Machine-learning estimates, not calculations

estimated r2SCAN+rVV10 predicts that an orthorhombic V6Si5(110)/cubic ruthenium aluminide (111) junction has a W_sep of 5.6 J m⁻². estimated r2SCAN+rVV10 gives a cubic titanium nitride (100)/hexagonal nickel antimonide (10-11) junction a W_sep of 2 J m⁻². estimated r2SCAN+rVV10 predicts that Pm-3m CuAu3(100) on Fm-3m TiC(100) has a W_sep of 2.5 J m⁻². estimated r2SCAN+rVV10 predicts that Fm-3m Co2FeAl(110) on Pm-3m YMg(100) has a W_sep of 3.1 J m⁻².